Estimates, from a fitted model

Table. ML-estimated formation enthalpy [eV/atom].
MgAl3O is -0.84
Sr8Hg3P9 is -0.96
NbAl0.52Cu1.48 is -0.22
I2O7 is -0.14
Mg3S9Yb4 is -2.00
ZrNb2 is -0.05
MgGe is -0.21
CdAs0.05P1.95H0.05 is -0.18